The numbers that follow are not calculations or measurements: all are machine-learned estimates of what the specified method would give. Some random noise has been added.

In this work, the binding energy (drop in energy from two distant neutral defects to one neutral pair) for the nearest-neighbour configuration of a single P atom replacing Al and the Mn-on-La substitution in LaAlO3 (R-3c) at the ML-predicted HSE06 level is 1.6 eV.
As for the first-neighbour pair formed by a single H interstitial and substitutional Au on the Al site in LaAlO3 (R-3c), the pair binding energy (neutral charge states, negative if unbound) with ML-predicted HSE06 comes out at 5.2 eV.
The ML-predicted HSE06 value of the total neutral-cluster binding energy for a vacant site bordered by two Se and two B in substitutional positions in Ge (Fd-3m) is about 4.4 eV.
ML-predicted HSE06 pair binding energy (energy of the isolated neutral defects minus that of the neutral pair) for a single F atom replacing Si with one Li atom in place of a host Si atom as its nearest neighbour in SiGe (F-43m): 1.4 eV.
Q: What is the ML-predicted HSE06 binding energy (energy released when two neutral defects form a neutral pair) for the In-on-Be substitution and the W_i defect side by side in BeO? A: about -0.2 eV.
Entry for the nearest-neighbour configuration of the Mg-on-Si substitution and Ag at an interstitial site in silicon (remark: all defects neutral): ML-predicted HSE06 pair binding energy = 2.18 eV.
Evaluating the interface segregation energy (referenced to the dopant inside the semiconductor, negative if the best interface site attracts it) for Na at an interstitial site where LaSi2 meets SiGe(110) (remark: an idealized interface) with ML-predicted r2SCAN gives -2.0 eV.
At the ML-predicted r2SCAN level, the relaxed work of separation (cost per unit area of detaching the film, with the impurity on the more favourable face) for TiN(001) on C-ended ζ-Fe2N-type W2C(110) with 11.3 atoms/nm² of F where the two meet (remark: not checked against measurements) is 1.2 J/m².
The ML-predicted r2SCAN segregation energy (negative when the best interface site is more stable than a site inside the semiconductor) for an interstitial Nb atom in the interfacial region of ZrOs/Si(001) (remark: an idealized interface) is about -1.8 eV.
System: the Bi(0001)/MoN-ended MoN(11-20) (δ-MoN structure) boundary decorated with 5.4 atoms of N per square nanometre (remark: not checked against measurements); functional: ML-predicted r2SCAN; work of separation: 0.50 J/m2.
For a system consisting of Ni substituting for Si paired with a single Fe interstitial at nearest-neighbour distance in SiGe (F-43m), the ML-predicted HSE06 defect binding energy (pair and separate parts all uncharged, positive means bound) is about 1.55 eV.
